Q: What does ML-r2SCAN+rVV10 with HSE06 band edges give for Pnma LaInO3(100) on F-43m AlSb(110)?
A: The valence offset (film less substrate) is -2.86 eV.

Task: estimate the ML-DFT-r2SCAN result for intermetallic ScZr5Ru6 (space group #65).
Answer: shear modulus 92 GPa

Task: estimate the ML-DFT-r2SCAN result for a dilute Ba solute in Ni (space group Fm-3m).
Answer: heat of solution from its element 5.00 eV

Q: What does ML-r2SCAN with HSE06's shift give for amorphous tellurium silicon oxide (Si/(Te+Si) = 0.27) (remark: a learned potential made the glass; this method failed a lab check)?
A: The estimated Tauc gap is 3.67 eV.

Q: What does an ML model of a learned potential give for amorphous AlLaSiTiOx (Al:La:Si:Ti = 46:33:15:6)?
A: The density is 4.17 g/cm³.

Task: estimate the ML-DFT-r2SCAN result for intermetallic Sr6In5Al (space group #65).
Answer: formation energy -0.46 eV/atom

Task: estimate the ML-r2SCAN+rVV10 result for a (0001)-oriented surface of KIn2Si2I9 (space group #164).
Answer: surface energy 0.12 J/m2

Task: estimate the ML-r2SCAN+rVV10 result for Ag12H10Cl2O2S2 (space group #9).
Answer: hole mass 1.34 m_e

Task: estimate the ML-r2SCAN+rVV10 result for amorphous Ta38Hf33Y29 oxide (remark: a learned potential made the glass).
Answer: density 7.83 g/cm³

Task: estimate the ML-r2SCAN with HSE06's shift result for amorphous As18Te39Se43 (remark: a learned potential made the glass; this method failed a lab check).
Answer: estimated Tauc gap 0.87 eV

Q: What does ML-r2SCAN with HSE06 band edges give for the Hf5Sn3/diamond(110) contact (remark: this method failed a lab check)?
A: The electron barrier is 4.29 eV.

Q: What does an ML model of a dielectric-dependent hybrid + spin-orbit coupling give for K0.5Na0.5SbO3/SrHfO3 on GdScO3(001) (remark: this method failed a lab check)?
A: The hole barrier from the first layer into the second is -0.24 eV.

Q: What does ML-HSE06 + spin-orbit coupling give for the Si1−xGex (x = 0.25)–Si0.21875Ge0.75Sn0.03125 heterointerface grown on Si0.25Ge0.75(001) (remark: this method failed a lab check)?
A: The hole barrier from the first layer into the second is -0.38 eV.

Task: estimate the ML-DFT-r2SCAN result for BaAgAsS3 (space group P222).
Answer: mean electron effective mass 1.02 m_e

Q: What does ML-r2SCAN+rVV10 give for GaHF4 (space group #161)?
A: The mean electron effective mass is 0.55 m_e.

Q: What does ML-DFT-r2SCAN give for a (0001)-oriented surface of zirconium scandium antimonide (ZrScSb) (space group #189)?
A: The surface energy is 1.41 J/m2.